Surrogate-model predictions for materials that may not exist (not first-principles results)

Formula	Theory	Remark	Result
hexagonal CuScO2(10-10)/cubic BaSnO3(110)	ML-r²SCAN+rVV10 with HSE06 band edges	-	valence band offset ΔE_v (positive if lower in BaSnO3) 2.11 eV
cubic LaAlO3(110)/cubic ZnSe(110)	ML-r²SCAN+rVV10 with HSE06 band edges	-	valence band offset ΔE_v (positive if lower in ZnSe) -2.44 eV
orthorhombic NaMgF3(001)/orthorhombic K2PtS2(001)	ML-r²SCAN+rVV10 with HSE06 band edges	-	valence band offset ΔE_v (positive if lower in K2PtS2) -6.60 eV
orthorhombic MoO3(100)/cubic CdS(110)	ML-r²SCAN+rVV10 with HSE06 band edges	-	valence band offset ΔE_v (positive if lower in CdS) -2.42 eV
monoclinic As2Te3(001)/orthorhombic ZrO2(110)	ML-r²SCAN+rVV10 with HSE06 band edges	-	valence band offset ΔE_v (positive if lower in ZrO2) 2.83 eV
F-43m BeTe(100) on P-4m2 AlGaAs2(001) [zincblende (100)]	ML-r²SCAN+rVV10 with HSE06 band edges	-	valence band offset ΔE_v (positive if lower in AlGaAs2) 0.14 eV
cubic GaSb(110)/cubic Bi4Si3O12(100)	ML-r²SCAN+rVV10 with HSE06 band edges	-	valence band offset ΔE_v (positive if lower in Bi4Si3O12) 2.94 eV
cubic Ge(100)/cubic K3AuO(110), coincidence cell 2	ML-r²SCAN+rVV10 with HSE06 band edges	-	valence band offset ΔE_v (positive if lower in K3AuO) 1.04 eV
trigonal Si3N4(10-10)/tetragonal BaHI(001)	ML-r²SCAN+rVV10 with HSE06 band edges	-	valence band offset ΔE_v (positive if lower in BaHI) -0.60 eV
I4/mmm Ca2ZnN2(001) on Fm-3m CsF(100)	ML-r²SCAN+rVV10 with HSE06 band edges	-	valence band offset ΔE_v (positive if lower in CsF) 5.65 eV
P4/nmm PrSF(001) on R-3m B6O(01-12)	ML-r²SCAN+rVV10 with HSE06 band edges	4f levels left out	valence band offset ΔE_v (positive if lower in B6O) -0.93 eV
trigonal Sm2O2S(01-11)/tetragonal NdOBr(001)	ML-r²SCAN+rVV10 with HSE06 band edges	4f levels left out	valence band offset ΔE_v (positive if lower in NdOBr) 1.83 eV
rhombohedral AlF3(0001)/orthorhombic KO(111)	ML-r²SCAN+rVV10 with HSE06 band edges	-	valence band offset ΔE_v (positive if lower in KO) -7.16 eV
tetragonal TaBO4(110)/cubic LiAlGe(110)	ML-r²SCAN+rVV10 with HSE06 band edges	-	valence band offset ΔE_v (positive if lower in LiAlGe) -4.54 eV
orthorhombic MgB7(010)/tetragonal CuInSe2(110)	ML-r²SCAN+rVV10 with HSE06 band edges	-	valence band offset ΔE_v (positive if lower in CuInSe2) -0.13 eV
P21/c HfO2(10-1) on R-3m Bi2Te2S(0001)	ML-r²SCAN+rVV10 with HSE06 band edges	-	valence band offset ΔE_v (positive if lower in Bi2Te2S) -1.87 eV
orthorhombic Sr2Si(100)/monoclinic LuNbO4(010)	ML-r²SCAN+rVV10 with HSE06 band edges	-	valence band offset ΔE_v (positive if lower in LuNbO4) 4.66 eV
orthorhombic MgB4(001)/hexagonal BeO(10-10)	ML-r²SCAN+rVV10 with HSE06 band edges	-	valence band offset ΔE_v (positive if lower in BeO) 4.96 eV
cubic Sr3BiN(100)/tetragonal AgTaF6(001)	ML-r²SCAN+rVV10 with HSE06 band edges	-	valence band offset ΔE_v (positive if lower in AgTaF6) 4.63 eV
cubic Pr2O3(110)/tetragonal InGaAs2(112) [zincblende (110)]	ML-r²SCAN+rVV10 with HSE06 band edges	4f levels left out	valence band offset ΔE_v (positive if lower in InGaAs2) -2.62 eV
orthorhombic GeS(001)/cubic TlCl(100), coincidence cell 2	ML-r²SCAN+rVV10 with HSE06 band edges	-	valence band offset ΔE_v (positive if lower in TlCl) 0.25 eV
cubic Li2O(111)/cubic Si(110), coincidence cell 3	ML-r²SCAN+rVV10 with HSE06 band edges	-	valence band offset ΔE_v (positive if lower in Si) -1.04 eV
orthorhombic Ca2SiO4(100)/tetragonal CuInS2(110)	ML-r²SCAN+rVV10 with HSE06 band edges	-	valence band offset ΔE_v (positive if lower in CuInS2) -2.14 eV
monoclinic MgWO4(110)/orthorhombic CaCl2(010)	ML-r²SCAN+rVV10 with HSE06 band edges	-	valence band offset ΔE_v (positive if lower in CaCl2) -0.85 eV
cubic InAs(110)/cubic BeS(110), coincidence cell 2	ML-r²SCAN+rVV10 with HSE06 band edges	-	valence band offset ΔE_v (positive if lower in BeS) 1.75 eV
Pm-3m KZnF3(110) on R-3c Al2O3(0001)	ML-r²SCAN+rVV10 with HSE06 band edges	-	valence band offset ΔE_v (positive if lower in Al2O3) -1.11 eV
cubic LiBr(100)/cubic Y2O3(110)	ML-r²SCAN+rVV10 with HSE06 band edges	-	valence band offset ΔE_v (positive if lower in Y2O3) 0.44 eV
orthorhombic Sr2Nb2O7(010)/cubic C(100)	ML-r²SCAN+rVV10 with HSE06 band edges	-	valence band offset ΔE_v (positive if lower in C) -2.45 eV
tetragonal SnO2(110)/trigonal SrMg2As2(10-11), coincidence cell 2	ML-r²SCAN+rVV10 with HSE06 band edges	-	valence band offset ΔE_v (positive if lower in SrMg2As2) -3.13 eV
rhombohedral KLaO2(10-14)/tetragonal CuGaS2(101)	ML-r²SCAN+rVV10 with HSE06 band edges	-	valence band offset ΔE_v (positive if lower in CuGaS2) -0.53 eV
tetragonal MgGeP2(100)/orthorhombic RuSb2(101)	ML-r²SCAN+rVV10 with HSE06 band edges	-	valence band offset ΔE_v (positive if lower in RuSb2) -0.56 eV
trigonal Ge2Sb2Te5(0001)/cubic KI(100)	ML-r²SCAN+rVV10 with HSE06 band edges	-	valence band offset ΔE_v (positive if lower in KI) 1.51 eV